# Machine-learning estimates for known or invented materials (not first-principles results)

## Sr2VIrO6 in P2_1/c
ML-DFT (r2SCAN) results
energy of the next same-spin conduction band above the lowest conduction band: 0.02 eV

## FrCoPdF5 in Imma
ML-r2SCAN+U results
energy of the next same-spin conduction band above the lowest conduction band: 0.19 eV

## Ba2MnF7 in P2_1/c
ML-r2SCAN+U results
energy of the next same-spin conduction band above the lowest conduction band: 0.00 eV

## NaZr2CuF11 in C2/m
ML-r2SCAN+U results
energy of the next same-spin conduction band above the lowest conduction band: 2.97 eV